# Properties predicted by machine learning for real and hypothetical materials

[ML-r2SCAN+D4] MgGa7Te7I2Br7 (P1, triclinic): mean atomic volume = 33.6 Å^3/atom
[ML-r2SCAN meta-GGA] Ba3RuP3 (C2/m, monoclinic): negative ratio of transverse to axial strain = 0.279
[ML-r2SCAN+rVV10 and r2SCAN] Ba2MgTeS6 (P-421m, tetragonal): (k_t²)_max = 0.81 %
[ML-r2SCAN+rVV10] Cs8KSn2P4Cl25 (P-3m1, trigonal): energy of formation including the spin-orbit interaction = -1.64 eV/atom
[ML-r2SCAN+rVV10] TaTe4 (100) on a NbAs2 (001) substrate: Φ(TaTe4) − Φ(NbAs2) = 0.95 eV
[ML-r2SCAN meta-GGA] Th3GaSnPt3 (Pmma, orthorhombic): spectral reflectance R(λ) at 633 nm = 53.0 %
[ML-r2SCAN meta-GGA] SrPtGaAl2 (P4/nmm, tetragonal): lowest plasmon energy = 13.5 eV
[ML-r2SCAN+rVV10] C13H9CoNO5 (Imma, orthorhombic): universal anisotropy index A^U = 5.5